Machine-learning estimates, not calculations

| formula | method | work of separation [J/m²] |
|---|---|---|
| ThCu2P2(10-11) covered by ZnO(11-20) | ML-r2SCAN+rVV10 | 1.51 |
| UO3(110) covered by Ba2CaWO6(112) | ML-r2SCAN+rVV10 | 1.99 |